Machine-learning estimates, not calculations

At the ML-r2SCAN+rVV10 level, the IrO₂(101)/LaCuO₂(112̄0) interface (remark: this method failed a lab check: work of separation) shows an interface separation energy of 1.13 J/m².
At the ML-r2SCAN+rVV10 level, the ZrTe₂(0001)/cubic ZrO₂(110) interface (remark: this method failed a lab check: work of separation) shows an interface separation energy of 0.5 J/m².
According to ML-r2SCAN+rVV10, the V₃Ge(100)/Pt₂Ge₃(201) interface has an interface separation energy of 3.33 J/m².
According to ML-r2SCAN+rVV10, Pm-3m HoRh(111) on R-3m NaInSe2(10-14) (remark: this method failed a lab check: work of separation) has an interface separation energy of 1.66 J/m².
At the ML-r2SCAN+rVV10 level, the interface between Y(0001) and MgB-terminated MgB₂(101̄4) (aluminium diboride type) (remark: this method has passed no lab check, and failed one on pairs that react) shows a work of interfacial separation per unit area of 2.87 J/m².
According to ML-r2SCAN+rVV10, Cmc21 Rb2Se3(110) on I4/mcm TlInSe2(100) has an interface separation energy of 0.37 J/m².
According to ML-r2SCAN+rVV10, the Fe₃Al(111)/CaWO₄(112) interface (remark: this method failed a lab check: work of separation) has an interface separation energy of 1.07 J/m².
According to ML-r2SCAN+rVV10, the K₃OI(100)/NaF(100) interface has an interface separation energy of 0.43 J/m².
At the ML-r2SCAN+rVV10 level, the interface between Pd(111) and BaO-terminated BaZrO₃(001) (cubic perovskite type) (remark: this method failed a lab check: a work of adhesion's change between two substrates) shows a work of interfacial separation per unit area of 1.03 J/m².
According to ML-r2SCAN+rVV10, the Al(110)/YPt₂(100) interface has an interface separation energy of 3.57 J/m².
According to ML-r2SCAN+rVV10, the Dy(0001)/Nb₂C(201) interface has an interface separation energy of 3.56 J/m².
At the ML-r2SCAN+rVV10 level, Pm-3m LiTl(100) on P21/c Ag2SiS3(001) (remark: this method failed a lab check: work of separation) shows an interface separation energy of 1.14 J/m².
According to ML-r2SCAN+rVV10, the ZrTe₂(0001)/CoSn(101̄0) interface has an interface separation energy of 1.03 J/m².
According to ML-r2SCAN+rVV10, I4/mmm TiAl3(001) on Pa-3 CuS2(100) has an interface separation energy of 3.14 J/m².
At the ML-r2SCAN+rVV10 level, the CrB₄(001)/Pd₂Si(112̄1) interface shows an interface separation energy of 3.17 J/m².
At the ML-r2SCAN+rVV10 level, the NdCd(100)/Cu₂CdSiTe₄(001) interface (remark: this method failed a lab check: work of separation) shows an interface separation energy of 2.15 J/m².
At the ML-r2SCAN+rVV10 level, the Nb₃S₄(101̄0)/NbC(100) interface shows an interface separation energy of 1.76 J/m².
According to ML-r2SCAN+rVV10, Pd(111) on TiC(110) (rock salt structure) (remark: this method has passed no lab check, and failed one on pairs that react) has a work of interfacial separation per unit area of 4.36 J/m².
At the ML-r2SCAN+rVV10 level, the Zn₂V₂O₇(110)/LaOCl(001) interface shows an interface separation energy of 0.28 J/m².
According to ML-r2SCAN+rVV10, R-3m NaLuS2(10-14) on Pnma MoO3(100) has an interface separation energy of 0.68 J/m².
According to ML-r2SCAN+rVV10, Pm-3m LuPd(110) on P63mc Ru7B3(11-20) has an interface separation energy of 4.03 J/m².
At the ML-r2SCAN+rVV10 level, P-6m2 NbN(10-10) on C2/m TaSb2(20-1) shows an interface separation energy of 1.07 J/m².
According to ML-r2SCAN+rVV10, the interface between Ca(111) and MoB(110) (α-MoB type) (remark: this method has passed no lab check, and failed one on pairs that react) has a work of interfacial separation per unit area of 2.46 J/m².
According to ML-r2SCAN+rVV10, P-6m2 TaN(10-10) on Pmmn CuTe(001) has an interface separation energy of 0.37 J/m².
At the ML-r2SCAN+rVV10 level, P63/mcm Hf5Ge3(10-10) on P4/mmm FePt(001) shows an interface separation energy of 4.8 J/m².
At the ML-r2SCAN+rVV10 level, the YGe(001)/Cs₂O(101̄4) interface (remark: this method failed a lab check: work of separation) shows an interface separation energy of 1.19 J/m².
According to ML-r2SCAN+rVV10, the PaIr₃(111)/SiO₂(101) (P4₁2₁2) interface (remark: this method failed a lab check: work of separation) has an interface separation energy of 2.93 J/m².
According to ML-r2SCAN+rVV10, the ZrIr₃(110)/YGe₃(021) interface has an interface separation energy of 4.06 J/m².
At the ML-r2SCAN+rVV10 level, the HfIr₃(111)/hexagonal La(0001) interface shows an interface separation energy of 3.77 J/m².
At the ML-r2SCAN+rVV10 level, the HfH₂(101)/Co₂MnGa(100) interface shows an interface separation energy of 3.61 J/m².
According to ML-r2SCAN+rVV10, the Co₂FeAl(110)/Sb₂Se₃(101) interface (remark: this method failed a lab check: work of separation) has an interface separation energy of 2 J/m².
At the ML-r2SCAN+rVV10 level, the TiRu(110)/AcH₂(111) interface shows an interface separation energy of 2.25 J/m².